Q: What does ML-r2SCAN+rVV10 give for Ba₂₁YbC₈N₂₃ (P4/mmm, no. 123)?
A: The ΔE_f is -0.90 eV per atom.

Task: estimate the ML-r²SCAN result for GaAlBi (P2₁/m, no. 11).
Answer: ΔE_f 0.11 eV per atom

Task: estimate the ML-r2SCAN+rVV10 result for MgZnBeS₃ (Pmn2₁, no. 31) (remark: without LO-TO splitting).
Answer: highest optical phonon frequency at Γ 543 cm^-1

Q: What does ML-r²SCAN give for Mo₄₁W₃₄Zr₂₅ amorphous alloy (remark: a learned potential made the glass; the modulus is about 15% above a fully relaxed glass's)?
A: The Young's modulus (Y) is 135 GPa.